Approximate values from a learned model (not calculations).

ML-r2SCAN+rVV10 predicts that Pbcn FeAl3Si2(001) on Pnma CoB(210) (remark: this method failed a lab check) has an ideal work of separation of 3.67 J m-2. ML-G0W0 with spin-orbit coupling gives ZnInAlS4 (No. 82) a predicted band gap E_g of 3.83 eV. ML-r2SCAN+U predicts that Ca2WMoO6 (No. 12) has a bulk modulus of 176 GPa. ML-r2SCAN+rVV10 predicts that a Ti (10-11) contact to ML InSe has an ideal work of separation (unrelaxed) of 5.21 J m-2. ML-hybrid DFT (HSE06) gives Tl3Fe2Cl8 (No. 12) a predicted band gap E_g of 0.00 eV. ML-DFT (r2SCAN) gives Re4B3 (No. 71) a formation energy per atom of -0.16 eV/atom. ML-r2SCAN+rVV10 with HSE06 band edges gives monolayer PbI2 on RuO2(110) (remark: this method failed a lab check) an electron barrier height of 1.17 eV. ML-hybrid DFT (HSE06) predicts that SiTaON glass (21 at.% Si, 11.3 at.% Ta, 62.2 at.% O and 5.4 at.% N) (remark: a learned potential made the glass) has a predicted bandgap with tail states of 4.14 eV. ML-HSE06 with spin–orbit coupling gives the interface of AlxGa1−xN (x = 0.1875) with InxGa1−xN (x = 0.1875) on Al0.5Ga0.5N(0001) (remark: this method failed a lab check) a valence band step from In0.1875Ga0.8125N to Al0.1875Ga0.8125N of -0.41 eV. ML-r2SCAN+rVV10 predicts that a ZrSiS contact to ML Bi2Te3 has an ideal work of separation (unrelaxed) of 0.31 J m-2. ML-r2SCAN with HSE06 band edges gives NbC on ZnO(000-1) (remark: this method failed a lab check) an electron barrier height of 0.08 eV. ML-DFT (r2SCAN) predicts that Nb3NiB7 (No. 63) has a shear modulus of 190 GPa. ML-r2SCAN+rVV10 with HSE06 band edges predicts that the hexagonal LaSeF (10-10)/α-GaGeTe (0001) interface has a valence band step from GaGeTe to LaSeF of -0.72 eV. ML-hybrid DFT (HSE06) gives Ca5As2OS (P4/mmm) a predicted band gap E_g of 1.89 eV. ML-hybrid DFT (HSE06) predicts that Ga–S glass (27 at.% Ga and 73 at.% S) (remark: a learned potential made the glass) has a predicted bandgap without tail states of 2.45 eV. ML-r2SCAN+rVV10 predicts that a stack of two NaB(OH)4 monolayers (remark: this method failed a lab check) has a W_sep of 0.563 J m-2.